Machine-learning estimates, not calculations

estimated r2SCAN+rVV10 predicts that Pm3̄m FeCo(110) on a P4/nmm WO₃(001) substrate (remark: this method failed a lab check: work of separation) has a work of separation of 1.23 J/m^2.
estimated r2SCAN+rVV10 gives Immm V₃B₄(001) on a Cmcm BaZnOS(010) substrate (remark: this method failed a lab check: work of separation) a work of separation of 1.29 J/m^2.
estimated r2SCAN+rVV10 gives Pnnm Pd₂B(101) on a P6₃/mmc BN(0001) substrate (remark: this method failed a lab check: work of separation) a work of separation of 0.42 J/m^2.
estimated r2SCAN+rVV10 gives Pm-3m YPd3(111) on Fm-3m Ag(110) a work of separation of 2.35 J/m^2.
estimated r2SCAN+rVV10 predicts that Fm3̄m TaC(100) on a P6₃/m Nb₃S₄(101̄0) substrate has a work of separation of 1.85 J/m^2.
estimated r2SCAN+rVV10 predicts that R3̄c Ga₂O₃(011̄2) on a Fm3̄m HgF₂(110) substrate has a work of separation of 1.4 J/m^2.
estimated r2SCAN+rVV10 predicts that P3̄1m Ta₂N(101̄0) on a P6/mmm BaAg₅(112̄1) substrate has a work of separation of 2.31 J/m^2.
estimated r2SCAN+rVV10 predicts that Y(0001) deposited on Sc-terminated aluminium diboride-structured ScB₂(112̄1) (remark: this method has passed no lab check, and failed one on pairs that react) has a work of separation of 2.13 J/m^2.
estimated r2SCAN+rVV10 gives Fm3̄m Pt(111) on a Fd3̄m YIr₂(100) substrate a work of separation of 4.03 J/m^2.
estimated r2SCAN+rVV10 gives Sc(0001) on KBr(001) (rock salt structure) (remark: this method failed a lab check: a work of adhesion's change between two substrates) a work of separation of 0.53 J/m^2.
estimated r2SCAN+rVV10 predicts that P42/mnm CrO2(101) on Pm-3m MgAu(110) has a work of separation of 2.32 J/m^2.
estimated r2SCAN+rVV10 gives P-31m InSiTe3(0001) on Fd-3m Ge(111) a work of separation of 0.66 J/m^2.
estimated r2SCAN+rVV10 gives Pm3̄n Nb₃Au(100) on a R3̄c ScBO₃(101̄4) substrate (remark: this method failed a lab check: work of separation) a work of separation of 1.34 J/m^2.
estimated r2SCAN+rVV10 predicts that P6₃/mmc Ti(0001) on a Cmcm TlI(010) substrate (remark: this method failed a lab check: work of separation) has a work of separation of 1.39 J/m^2.
estimated r2SCAN+rVV10 gives Fd3̄m LuRh₂(100) on a Cmcm MgTi₂O₅(110) substrate (remark: this method failed a lab check: work of separation) a work of separation of 2.21 J/m^2.
estimated r2SCAN+rVV10 gives Pnma ZrGe(110) on Fd-3m LaRh2(100) a work of separation of 2.93 J/m^2.
estimated r2SCAN+rVV10 gives P6₃/mmc Hf₂S(101̄2) on a Pnma TiB(001) substrate a work of separation of 3.67 J/m^2.
estimated r2SCAN+rVV10 predicts that Im-3m Na(110) on I41/a SrAu2O4(100) (remark: this method failed a lab check: work of separation) has a work of separation of 2.77 J/m^2.
estimated r2SCAN+rVV10 gives Cmcm ZrSi₂(021) on a Pm3̄m ErMg(110) substrate a work of separation of 2.8 J/m^2.
estimated r2SCAN+rVV10 gives Fm-3m Ir(111) on R-3m KLaO2(0001) (remark: this method failed a lab check: work of separation) a work of separation of 0.67 J/m^2.
estimated r2SCAN+rVV10 gives C2/m AlNbO4(001) on F-43m CdS(110) a work of separation of 0.49 J/m^2.
estimated r2SCAN+rVV10 gives P4₂/mnm GeO₂(100) on a F4̄3m ZnS(100) substrate a work of separation of 0.49 J/m^2.
estimated r2SCAN+rVV10 predicts that P6₃/mmc Ti₂InN(0001) on a P3̄m1 La₂O₂S(011̄1) substrate (remark: this method failed a lab check: work of separation) has a work of separation of 1.92 J/m^2.
estimated r2SCAN+rVV10 gives Al3Sc(111) on ReB2(10−10) (rhenium diboride structure) (remark: this method has passed no lab check, and failed one on pairs that react) a work of separation of 4.26 J/m^2.
estimated r2SCAN+rVV10 gives Tl(0001) deposited on S-terminated 211 MAX-structured Ti₂SC(0001) (remark: this method has passed no lab check, and failed one on pairs that react) a work of separation of 1.13 J/m^2.
estimated r2SCAN+rVV10 gives Pnma ZrPtGe(100) on an I4/mmm TiH₂(101) substrate a work of separation of 2.44 J/m^2.
estimated r2SCAN+rVV10 predicts that Fd3̄m MgAl₂O₄(110) on a F4̄3m GaP(110) substrate has a work of separation of 1.13 J/m^2.
estimated r2SCAN+rVV10 predicts that I4/mmm NbGa₃(101) on a R3̄m KPrO₂(101̄4) substrate (remark: this method failed a lab check: work of separation) has a work of separation of 0.88 J/m^2.
estimated r2SCAN+rVV10 gives La(001) deposited on Al-terminated 312 MAX-structured Ti₃AlC₂(0001) (remark: this method has passed no lab check, and failed one on pairs that react) a work of separation of 2.22 J/m^2.
estimated r2SCAN+rVV10 predicts that Pnma ZrPtGe(001) on a P4₂/mnm MgF₂(110) substrate (remark: this method failed a lab check: work of separation) has a work of separation of 1.03 J/m^2.
estimated r2SCAN+rVV10 predicts that Pm-3m ScRh3(111) on Pm-3m YbIn(111) has a work of separation of 3.28 J/m^2.
estimated r2SCAN+rVV10 gives I4̄3d Y₂C₃(100) on a Pm3̄m AuZn(100) substrate a work of separation of 2.29 J/m^2.